Output of a DFT surrogate for materials that may not exist

Calculations on Pd(001)/SrO-terminated cubic perovskite-structured SrTiO3(001) with ML-r²SCAN+rVV10 with HSE06 band edges yield an electron barrier height of 1.5 eV.
Calculations on Ga(010)/ilmenite-structured MgTiO3(0001) with ML-r²SCAN+rVV10 with HSE06 band edges yield an electron barrier height of 2.2 eV.
Calculations on NiAl(110) on MgCO3(10−14) (calcite structure) with ML-r²SCAN+rVV10 with HSE06 band edges yield an electron barrier height of 2.7 eV.
With ML-r²SCAN+rVV10 with HSE06 band edges, we obtain for Al(111)/rock salt-structured CaO(001) an electron barrier height of 1.6 eV.
Calculations on RuAl(110)/M′-fergusonite-structured YTaO4(010) with ML-r²SCAN+rVV10 with HSE06 band edges yield an electron barrier height of 1.2 eV.
Calculations on Ru(0001)/scheelite-structured LiYF4(101) with ML-r²SCAN+rVV10 with HSE06 band edges yield an electron barrier height of 4.3 eV.
With ML-r²SCAN+rVV10 with HSE06 band edges, we obtain for Au(111)/rhombohedral oxyfluoride-structured YOF(0001) an electron barrier height of 4.1 eV.
Calculations on Pt3Sn(111) on SnO2(101) (rutile structure) with ML-r²SCAN+rVV10 with HSE06 band edges yield an electron barrier height of 0.3 eV.
With ML-r²SCAN+rVV10 with HSE06 band edges, we obtain for Ag(001)/fluorite-structured BaF2(110) an electron barrier height of 3.9 eV.
Calculations on Cu3Au(111)/zircon-structured ZrSiO4(101) with ML-r²SCAN+rVV10 with HSE06 band edges yield an electron barrier height of 3.2 eV.
With ML-r²SCAN+rVV10 with HSE06 band edges, we obtain for AgMg(110)/rock salt-structured BaO(110) an electron barrier height of 0.4 eV.
With ML-r²SCAN+rVV10 with HSE06 band edges, we obtain for Al(111)/orthorhombic perovskite-structured LaScO3(001) an electron barrier height of 1.7 eV.
With ML-r²SCAN+rVV10 with HSE06 band edges, we obtain for TiN(001)/ZrO2(100) (polar orthorhombic hafnia type) an electron barrier height of 1.2 eV.
With ML-r²SCAN+rVV10 with HSE06 band edges, we obtain for V(110)/rock salt-structured NaF(110) an electron barrier height of 1.8 eV.
Calculations on Ni(111)/M′-fergusonite-structured YTaO4(010) with ML-r²SCAN+rVV10 with HSE06 band edges yield an electron barrier height of 1.2 eV.
Calculations on V(110) on Li3PO4(110) (lithiophosphate structure) with ML-r²SCAN+rVV10 with HSE06 band edges yield an electron barrier height of 3.5 eV.
With ML-r²SCAN+rVV10 with HSE06 band edges, we obtain for TiAl(101) on GeO2(100) (rutile structure) an electron barrier height of 0.0 eV.
Calculations on La(001)/Sn-terminated orthorhombic perovskite-structured SrSnO3(010) with ML-r²SCAN+rVV10 with HSE06 band edges yield an electron barrier height of -0.2 eV.
Calculations on K(110) on InTaO4(010) (wolframite structure) with ML-r²SCAN+rVV10 with HSE06 band edges yield an electron barrier height of 1.2 eV.
Calculations on Tl(0001)/spinel-structured ZnGa2O4(001) with ML-r²SCAN+rVV10 with HSE06 band edges yield an electron barrier height of 0.7 eV.
Calculations on AgMg(110)/fluorite-structured CeO2(110) with ML-r²SCAN+rVV10 with HSE06 band edges yield an electron barrier height of 0.8 eV.
Calculations on CuAu(101)/Si3N4(0001) (β-silicon nitride type) with ML-r²SCAN+rVV10 with HSE06 band edges yield an electron barrier height of 4.0 eV.
Calculations on W(110) on La2O3(0001) (A-type sesquioxide structure) with ML-r²SCAN+rVV10 with HSE06 band edges yield an electron barrier height of 1.4 eV.
With ML-r²SCAN+rVV10 with HSE06 band edges, we obtain for Be(0001) on CaF2(110) (fluorite structure) an electron barrier height of 4.4 eV.